Rough figures, taken from calculations and perturbed at random.

If approximate HSE06 is used for In on Si's site next to interstitial Ni in diamond cubic Si (Fd-3m), the resulting binding energy (positive if they attract) (between neutral defects) is about 0.78 eV.
Approximate r2SCAN | Cd on Ga's site next to a vacancy of N in wurtzite GaN (P63mc) | lowest energy found relative to the nearest pair (charge +2, 3.74 Å apart) | 0.9 eV
According to approximate HSE06, the migration barrier (in all three dimensions) for Co migration by the interstitial mechanism in Cu2O (Pn-3m, cuprite, charge 0, unpaired electrons: 3) (remark: The search reached its limit of time before it had tried every likely hop, so a lower path is likelier than usual; Not every hop of the path was converged in the final supercell) equals about 0.7 eV.
The segregation energy (from the interior of Al0.5Ga0.5As) obtained with approximate HSE06 for H as an interstitial at the interface of Al0.5Ga0.5As on GaAs(001) (1.56×10¹⁴ per cm²) is about 0.15 eV.
The approximate r2SCAN+rVV10 with HSE06 band edges conduction offset (film less substrate) for F-43m ZnSe(110) on Cmce KO(110) is -3.1 eV.
Within approximate HSE06, the segregation energy (from the interior of Al0.25Ga0.75As) for the hydrogen interstitial at the interface between Al0.25Ga0.75As and the GaAs(001) substrate (2D concentration of 1.56×10¹⁴ atoms per cm²) comes to -0.01 eV.
What does approximate r2SCAN+rVV10 with HSE06 band edges give for the electron barrier from the lower sheet into the upper of LaOCl on BiClTe? 2.0 eV.
According to approximate HSE06, the top of the highest hop in which the guest moves for diffusion of the La(Ge)-Va(Ge) complex in rutile germanium(IV) oxide (5- charge state) equals 1.01 eV.
[approximate HSE06] The transition level above valence band (-3/-4) for Ta on Hf's site in HfO2 (Pca21) (remark: some electrons of Ta_Hf(-3) may be the host's own; some electrons of Ta_Hf(-4) may be the host's own) is about 5.50 eV.
The approximate r2SCAN with HSE06 band edges functional places the hole barrier for Si(001) covered by HfMo2 (remark: this method failed its lab check) at about 0.4 eV.
Note on Fm-3m NdSb(100) on P4/nmm TmOI(001) (remark: this method failed a lab check: work of separation): work of separation with approximate r2SCAN+rVV10 is 0.68 J/m².
